Within ML-HSE, a N-site vacancy in CdZrN2 [#156] (remark: further charges may be stable) is found to have a (+/0) level relative to the valence band maximum of 2.22 eV. Within ML-r²SCAN with HSE06 band edges, an Ir-on-O substitution in Ag2O3 [#43] (remark: further charges may be stable) is found to have a (+/0) level relative to the valence band maximum of 1.30 eV. A F-on-O substitution in tetragonal Sr2MgWO6 was studied in ML-r²SCAN with HSE06 band edges (remark: further charges may be stable), where its (+/0) level relative to the valence band maximum equals 3.74 eV. Within ML-r²SCAN+rVV10 with HSE06 band edges, a F-on-Se substitution in ordered CdS0.25Se0.75 [#25] (remark: further charges may be stable) is found to have a (+/0) level relative to the valence band maximum of 1.56 eV.